{"formula": "LiSbF6", "sg": "R-3, rhombohedral", "case": "oxygen substitutional on fluorine, optimal growth conditions for forming the defect", "xc": "ML-r2SCAN with HSE06 band edges", "remark": "further charges may be stable", "defect formation energy E^f for a mid-gap Fermi level [eV]": 2.11}
{"formula": "TiAl15Y16O48", "sg": "P-1, triclinic", "case": "aluminum vacancy defect, optimal growth conditions for forming the defect", "xc": "ML-r2SCAN with HSE06 band edges", "remark": "further charges may be stable", "defect formation energy E^f for a mid-gap Fermi level [eV]": 0.27}
{"formula": "LaInO3", "sg": "Pnma", "case": "Ag on In's site, in the growth that favours it most", "xc": "ML-r2SCAN with HSE06 band edges", "remark": "further charges may be stable", "defect formation energy E^f for a mid-gap Fermi level [eV]": 1.19}
{"formula": "Al4Bi2O9", "sg": "Pbam, orthorhombic", "case": "tin substitutional on bismuth", "xc": "an ML model of the study of a defect (r2SCAN, against HSE06's band edges, with one trapped carrier's self-interaction removed)", "remark": "further charges may be stable", "defect formation energy at mid-gap under the most favorable growth conditions [eV]": 1.50}
{"formula": "Dy2O2Te", "sg": "I4/mmm, tetragonal", "case": "fluorine in an interstitial position", "xc": "an ML model of the study of a defect (r2SCAN+rVV10, against HSE06's band edges)", "remark": "further charges may be stable", "defect formation energy at mid-gap under the most favorable growth conditions [eV]": 0.94}
{"formula": "Ba2SiO4", "sg": "Pnma, orthorhombic", "case": "oxygen vacancy defect, optimal growth conditions for forming the defect", "xc": "ML-r2SCAN with HSE06 band edges", "remark": "further charges may be stable", "defect formation energy E^f for a mid-gap Fermi level [eV]": 0.48}
{"formula": "Pa4Cu2O11", "sg": "C2/c, monoclinic", "case": "chlorine substitutional on oxygen", "xc": "an ML model of the study of a defect (r2SCAN, against HSE06's band edges)", "remark": "further charges may be stable", "defect formation energy at mid-gap under the most favorable growth conditions [eV]": 2.09}
{"formula": "VBiO4", "sg": "I41/amd, tetragonal", "case": "nitrogen substitutional on oxygen, optimal growth conditions for forming the defect", "xc": "ML-r2SCAN with HSE06 band edges", "remark": "further charges may be stable", "defect formation energy E^f for a mid-gap Fermi level [eV]": 2.82}
{"formula": "AlCd2AgTe4", "sg": "I-42m, tetragonal", "case": "palladium substitutional on aluminum, optimal growth conditions for forming the defect", "xc": "ML-r2SCAN+rVV10 with HSE06 band edges", "remark": "further charges may be stable", "defect formation energy E^f for a mid-gap Fermi level [eV]": 1.60}
{"formula": "Ag2Ga2SeS3", "sg": "C2", "case": "Cr on Ga's site", "xc": "an ML model of the study of a defect (r2SCAN, against HSE06's band edges)", "remark": "further charges may be stable", "defect formation energy at mid-gap under the most favorable growth conditions [eV]": 1.21}
{"formula": "Zn7MgO8", "sg": "P3m1, trigonal", "case": "gallium substitutional on magnesium, optimal growth conditions for forming the defect", "xc": "ML-r2SCAN with HSE06 band edges", "remark": "further charges may be stable", "defect formation energy E^f for a mid-gap Fermi level [eV]": -1.18}
{"formula": "TiO2", "sg": "P42/mnm, tetragonal", "case": "niobium substitutional on titanium, optimal growth conditions for forming the defect", "xc": "ML-r2SCAN with HSE06 band edges", "remark": "further charges may be stable", "defect formation energy E^f for a mid-gap Fermi level [eV]": -0.21}